## SbBi3Te6 in P21/m, (100) surface
ML-r²SCAN+rVV10 results
E_surf: 0.23 J m-2

## rhombohedral In11ScRb8 in R-3c, temperature: 300
ML-r2SCAN results
mean κ_lat at room temperature with no phonon–isotope scattering (r2SCAN phonon BTE): 0.289 W/m·K

## Hf21AlAg5Se7S39 in P31m
ML-r2SCAN results
r2SCAN electronic dielectric constant: 7.30

## hexagonal RuY3Sb4(10-12) slab in P63/mmc
ML-r2SCAN results
Ead of O using r²SCAN: -1.60 eV

## Si0.46875Ge0.5Sn0.03125–Si0.8125Ge0.0625Sn0.125 heterointerface grown on Ge0.875Sn0.125(001)
ML-HSE06 with spin–orbit coupling results
remark: this method failed a lab check
valence band discontinuity ΔEv (positive if higher in the first layer): 0.13 eV

## trigonal Rh2BiAgLi2S6 in P-3m1
ML-HSE06 results
estimated band gap: 1.39 eV

## monoclinic BiSr6SbC2O14(111) slab in C2/m
ML-r2SCAN results
VBM depth below vacuum: 4.43 eV

## triclinic C24H22Br6N4O2Zr in P-1
ML-r²SCAN+rVV10 results
valence-band hole effective mass: 8.2 m_e

## glassy Ta–Si–Ba–O (13.1 at.% Ta, 11.7 at.% Si, 9.6 at.% Ba and 65.6 at.% O)
ML-r2SCAN results
remark: a learned potential made the glass
static relative permittivity: 11.5

## glassy Al–Si–Mg–O (29.8 at.% Al, 5.6 at.% Si, 4.4 at.% Mg and 60.2 at.% O)
ML-r2SCAN results
remark: a learned potential made the glass
energy of formation: -3.07 eV/atom

## KBr (100) (Fm-3m) on AgAlTe2 (101) (I-42d)
ML-r²SCAN+rVV10 with HSE06 band edges results
valence band discontinuity ΔEv (positive if higher in the film): -2.20 eV

## monoclinic Bi3LaS6 in P21/m, single La ↔ Bi site swap, charge: 0
ML-r2SCAN results
formation energy of a pair of neighbouring anti-site defects: 0.05 eV

## tetragonal Pt2Ru in I4/mmm, neutral Pt vacancy defect (Vac_Pt), Pt-rich
ML-r2SCAN results
ΔEf: 1.42 eV

## LaO2 in P2/c, (100) surface
ML-r²SCAN+U+rVV10 results
E_surf: 0.89 J m-2

## monoclinic Fe4Si4MoRh3O16 in P2/m
ML-r²SCAN+U results
E_f: -2.05 eV/atom

## LuTaV12S16 in Cm
ML-r2SCAN results
B0: 86 GPa

## tetragonal ordered BaAl2Ge1.5Si0.5 in P-4m2
ML-r2SCAN results
E_f: -0.36 eV/atom

## ScNiIrZr in I-42m
ML-r2SCAN results
estimated band gap: 0.00 eV

## Rh3Cd on amorphous HfO2
ML-r2SCAN results
remark: a learned potential made the glass; this method failed a lab check
WF_eff: 4.28 eV

## hexagonal AgCaDy(11-21) slab in P-62m
ML-RPBE results
RPBE-calculated nitrogen adsorption energy ΔE_N*: -2.21 eV

## triclinic H14C9Se3N2O3 in P1
ML-r²SCAN+rVV10 results
electron band mass: 3.4 m_e

## orthorhombic TaHfB2(102) slab in Pbcm
ML-BEEF-vdW, on RPBE's structures results
energy of adsorption Ead of hydrogen at the BEEF-vdW level: -1.00 eV

## W5Si3 contact on Si (001)
ML-r²SCAN with HSE06 band edges results
remark: this method failed a lab check
Schottky barrier to the conduction band: 0.59 eV

## Fm-3m Al(100) on P4/nmm NaMgAs(001)
ML-r²SCAN+rVV10 results
remark: this method failed a lab check
work of separation: 0.51 J m-2